strontium neodymium oxide (SrNd2O4) (Cmce, No. 64) by ML-HSE → theoretical density 6.32 g/cc
K2BaLiYSe8 (Fdd2, No. 43) by ML-r²SCAN+rVV10 → theoretical density 4.27 g/cc
intermetallic IrCu2 (P-3m1, No. 164) by ML-r²SCAN+rVV10 → theoretical density 14.0 g/cc
intermetallic Zr3Pd12Au (P4/mmm, No. 123) by ML-r²SCAN → theoretical density 11.4 g/cc